Estimates for ideal, clean interfaces

Cmcm YSi(010) on P-3m1 ZrTe2(0001) | estimated r2SCAN+rVV10 | interface separation energy 1.31 J m⁻²
ZrTe<sub>5</sub>(010) on a Hf<sub>5</sub>Ge<sub>3</sub>(0001) substrate | estimated r2SCAN+rVV10 | interface separation energy 1.8 J m⁻²
P21/c MoO2(100) on P63/mmc CuAlO2(11-20) | estimated r2SCAN+rVV10 (remark: this method failed a lab check: work of separation) | interface separation energy 1.66 J m⁻²
Nb<sub>4</sub>AlC<sub>3</sub>(0001) on a Hf<sub>2</sub>Ge(211) substrate | estimated r2SCAN+rVV10 | interface separation energy 4.18 J m⁻²
MnPt(101) on a CoSn(20-21) substrate | estimated r2SCAN+rVV10 | interface separation energy 2.88 J m⁻²
Na(110) on MoSi2(001) (molybdenum disilicide structure) | estimated r2SCAN+rVV10 (remark: this method has passed no lab check, and failed one on pairs that react) | work of interfacial separation per unit area 1.45 J m⁻²
P6222 NbSi2(0001) on P-3m1 MgO2H2(0001) | estimated r2SCAN+rVV10 (remark: this method failed a lab check: work of separation) | interface separation energy 0.51 J m⁻²
AlB2-type YSi<sub>2</sub>(11-20) on a Li<sub>2</sub>S(110) substrate | estimated r2SCAN+rVV10 (remark: this method failed a lab check: work of separation) | interface separation energy 0.51 J m⁻²